Estimates for ideal, clean interfaces

{"compound": "film of La10Si8O3(10-10) on iron diselenide (001)", "method": "ML-r2SCAN+rVV10", "remark": "this method failed a lab check: work of separation", "ideal work of separation [J/m²]": 1.93}
{"compound": "rhenium(0001) on top of ditungsten carbide (111) (ζ-Fe2N structure)", "method": "ML-r2SCAN+rVV10", "remark": "this method has passed no lab check, and failed one on pairs that react", "ideal work of separation [J/m²]": 4.44}
{"compound": "R-3m Sb2Te3(0001) on P42/mnm GeO2(100)", "method": "ML-r2SCAN+rVV10", "ideal work of separation [J/m²]": 0.24}
{"compound": "film of PtCoO2(01-12) on trinickel diselenide (11-20)", "method": "ML-r2SCAN+rVV10", "ideal work of separation [J/m²]": 2.46}
{"compound": "film of thorium(100) on Ba3GeO(010)", "method": "ML-r2SCAN+rVV10", "remark": "this method failed a lab check: work of separation", "ideal work of separation [J/m²]": 0.98}
{"compound": "Fm-3m Pd(110) on F-43m NbFeSb(110)", "method": "ML-r2SCAN+rVV10", "remark": "this method failed a lab check: work of separation", "ideal work of separation [J/m²]": 3.57}
{"compound": "film of thorium diselenide (101) on cubic cadmium selenide (110)", "method": "ML-r2SCAN+rVV10", "ideal work of separation [J/m²]": 0.53}
{"compound": "P63/mmc NbSe2(0001) on I4/m Ti4O5(101)", "method": "ML-r2SCAN+rVV10", "ideal work of separation [J/m²]": 2.32}
{"compound": "film of copper(111) on PbTi3O7(001)", "method": "ML-r2SCAN+rVV10", "remark": "this method failed a lab check: work of separation", "ideal work of separation [J/m²]": 1.05}
{"compound": "film of Ti2AlN(0001) on CuAu(110)", "method": "ML-r2SCAN+rVV10", "ideal work of separation [J/m²]": 4.43}
{"compound": "film of yttrium platinum antimonide (110) on Te3SeO8(001)", "method": "ML-r2SCAN+rVV10", "ideal work of separation [J/m²]": 0.86}
{"compound": "Fm-3m LaTe(100) on P63/mmc Ho(10-11)", "method": "ML-r2SCAN+rVV10", "ideal work of separation [J/m²]": 1.3}
{"compound": "film of niobium(110) on BiGaO3(001)", "method": "ML-r2SCAN+rVV10", "remark": "this method failed a lab check: work of separation", "ideal work of separation [J/m²]": 2.15}
{"compound": "film of tantalum(110) on indium monotelluride (111)", "method": "ML-r2SCAN+rVV10", "ideal work of separation [J/m²]": 2.44}
{"compound": "film of YGa2(0001) on indium monosulfide (101)", "method": "ML-r2SCAN+rVV10", "remark": "this method failed a lab check: work of separation", "ideal work of separation [J/m²]": 2.46}
{"compound": "film of V2GaC(0001) on magnesium heptaboride (001)", "method": "ML-r2SCAN+rVV10", "remark": "this method failed a lab check: work of separation", "ideal work of separation [J/m²]": 3.87}
{"compound": "I41/amd Sn(100) on R-3m SrNiF6(10-10)", "method": "ML-r2SCAN+rVV10", "remark": "this method failed a lab check: work of separation", "ideal work of separation [J/m²]": 1.59}
{"compound": "Fm-3m Ag(111) on P4/mmm TiAl(001)", "method": "ML-r2SCAN+rVV10", "ideal work of separation [J/m²]": 3.05}
{"compound": "film of zinc orthostannate (010) [spinel (110)] on NbRuSb(110)", "method": "ML-r2SCAN+rVV10", "ideal work of separation [J/m²]": 2.93}
{"compound": "film of SrNb4O6(001) on niobium(100)", "method": "ML-r2SCAN+rVV10", "ideal work of separation [J/m²]": 2.25}